Neither calculated nor measured, every value below is a machine-learned model's estimate of what the named method would find. Some random noise has been added.

The table lists the estimated r2SCAN meta-GGA interface segregation energy (lowest-energy interface site minus semiconductor bulk site) for the Pt<sub>3</sub>Ga (relaxed from COD 1523390)/Si (001) interface with magnesium substituting for Si (remark: an idealized interface) as -3.6 eV.
Applied to beryllium occupying one Si site at the plane of contact between Pd<sub>3</sub>B and Si (001) (remark: an idealized interface), estimated r2SCAN meta-GGA gives the segregation energy as -2.7 eV.
The estimated r2SCAN meta-GGA functional places the segregation energy (final minus initial energy as the dopant leaves the semiconductor interior for the best interface site) for bismuth substituting for Si at the boundary between Si (001) and a film of Al<sub>2</sub>Mg<sub>2</sub>O<sub>5</sub> (remark: an idealized interface; a learned potential made the glass) at -0.4 eV.
The estimated r2SCAN meta-GGA result for the segregation energy per atom (most stable interface position minus a position inside the semiconductor) of an interface between Na and Si (001) containing the platinum interstitial (remark: an idealized interface) is -1.6 eV.
Applied to one vanadium atom in an interstitial position at the CaO/Si (001) interface (remark: an idealized interface; a learned potential made the glass), estimated r2SCAN meta-GGA gives the interface segregation energy as about -2.1 eV.
For Rh (111) on zircon-structured ZrSiO<sub>4</sub> (100) with 1.0e15 atoms/cm² of chlorine where the two meet (remark: this method failed a lab check: a work of adhesion's change between two substrates), we find the estimated r2SCAN+rVV10 impurity-modified work of separation to be 0.1 J m⁻².
For Nb (110)/Ti-terminated 211 MAX-structured Ti<sub>2</sub>AlN (0001) with 2.6 atoms of boron per square nanometre between film and substrate (remark: not checked against measurements), the relaxed work of adhesion expected from estimated r2SCAN meta-GGA is 5.1 J m⁻².
The estimated HSE06 hybrid DFT functional places the pair binding energy (isolated defects minus complex) for neutral pair from neutral constituents for the N_Se-Cu_i associate in 2H-WSe2 at about 1.5 eV.
The estimated r2SCAN+rVV10 number for the relaxed separation work (lower of the values for leaving the impurity on the film or on the substrate) of a film of Sn (100) on rhenium diboride-structured ReB<sub>2</sub> (11-20) with magnesium at 6.2 atoms per nm² at the interface (remark: this method has passed no lab check, and failed one on pairs that react) is about 1.92 J m⁻².
What does estimated HSE06 hybrid DFT give for the binding energy (positive if they attract) (between neutral defects) of a Ta_Ge-Mo_i pair in diamond-cubic Ge (Fd-3m)? 1.6 eV.
Question: For an overlayer of NiAl (110) on rhombohedral perovskite-structured LaAlO<sub>3</sub> (10-10) with 8.6 chlorine atoms per square nanometre at the buried interface (remark: not checked against measurements), what is the work of separation after relaxation in estimated r2SCAN meta-GGA? Answer: about 0.0 J m⁻².
Note on the Ag (001)-on-rutile-structured MgF<sub>2</sub> (100) interface carrying 6.0e14 aluminum atoms per square centimetre (remark: not checked against measurements): relaxed work of separation (cost per unit area of detaching the film, with the impurity on the more favourable face) with estimated r2SCAN meta-GGA is 0.1 J m⁻².
Question: For the defect in diamond cubic Si (Fd-3m) made by adding an extra boron atom between lattice sites to a vacancy decorated with one Te on adjacent substitutional sites (remark: all defects neutral), what is the binding energy of the added interstitial in estimated HSE06 hybrid DFT? Answer: 5.9 eV.
When the hydrogen-chromium pair (H_Si–Cr_i) in zinc-blende Si0.5Ge0.5 (alloy in an ordered configuration) is treated with estimated HSE06 hybrid DFT, the binding energy Eb for neutral defects (energy cost of separating the pair) is about 2.36 eV.
At the estimated r2SCAN meta-GGA level, the solute segregation energy (energy with the dopant at its preferred interface site less that with it in the semiconductor) for interstitial sulfur at the interface between Hf<sub>5</sub>Ge<sub>3</sub> and SiGe (110) (remark: an idealized interface) is -1.7 eV.
Entry for CuAu (101) on C40-structured TaSi<sub>2</sub> (11-21) with 7.8e14 atoms/cm² of chlorine where the two meet (remark: not checked against measurements): estimated r2SCAN meta-GGA relaxed work of adhesion = about 0.2 J m⁻².
